amorphous Al49Si42Ti9 oxide; an ML model of a learned potential; density 2.6 g/cm³
CsHIF (Cm); ML-r2SCAN and r2SCAN+rVV10; electronic permittivity 2.6
Ge15Te37Se48 glass; ML-r2SCAN+D3 (remark: a learned potential made the glass); estimated gap without tail states 1.3 eV
amorphous C94P6 oxide; ML-r2SCAN+rVV10 (remark: a learned potential made the glass); Young's modulus 38 GPa